Estimates, from a fitted model

compound | ML-estimated refractive index
BaAgSeF is 2.28
Sc2Se3 is 3.10
CsBa3Si3ClF22 is 1.41
Li3Tb3W2O12 is 2.07
H2ZrF6 is 1.40